Estimated by a model fitted to DFT

{"compound": "wurtzite AlN", "system": "Al-site Li adjacent to N-site Cl (Li_Al–Cl_N)", "method": "surrogate HSE06 hybrid DFT", "binding energy Eb for Cl_N⁺² + Li_Al⁰ -> (Cl_N–Li_Al)⁺² (> 0 is attractive) [eV]": 1.44}
{"compound": "Ge-I", "system": "vanadium in an interstitial position adjacent to Bi at a substitutional site", "method": "ML-HSE06 hybrid DFT", "binding energy Eb for neutral defects (> 0 is attractive) [eV]": 0.39}
{"compound": "β-Ga₂O₃", "system": "vanadium in an interstitial position adjacent to Ga-site Ge", "method": "ML-estimated HSE06 hybrid DFT", "remark": "shallow levels aren't counted", "(+3/+2) thermodynamic transition level above the valence band edge [eV]": 2.78}
{"compound": "MoS₂", "space_group": "P6₃/mmc, No. 194", "system": "Sbᵢ diffusion, bulk 2H, q=-1", "method": "surrogate r2SCAN meta-GGA", "migration barrier [eV]": 1.01}
{"compound": "cubic CaF₂", "system": "F-site O adjacent to Ca-site Nb (O_F–Nb_Ca)", "method": "estimated HSE06 hybrid DFT", "remark": "shallow levels aren't counted", "(+3/+2) thermodynamic transition level below the conduction band edge [eV]": 7.82}
{"compound": "3C-SiC", "space_group": "F-43m", "system": "Bi on C's site next to interstitial Si", "method": "ML-predicted HSE06 hybrid DFT", "binding energy Eb for Bi_C⁰ + Siᵢ⁰ -> (Bi_C–Siᵢ)⁰ (> 0 is attractive) [eV]": 0.67}
{"compound": "hexagonal La2O3", "space_group": "P-3m1", "system": "Na on La's site next to Sn on La's site", "method": "estimated HSE06 hybrid DFT", "remark": "shallow levels aren't counted", "(+1/-1) thermodynamic transition level above the valence band edge [eV]": 1.13}
{"compound": "monoclinic ZrO₂", "space_group": "P2₁/c, No. 14", "system": "Zr-site Nb adjacent to Zr-site Nb (Nb_Zr–Nb_Zr)", "method": "ML-predicted HSE06 hybrid DFT", "binding energy Eb for neutral defects (> 0 is attractive) [eV]": 0.12}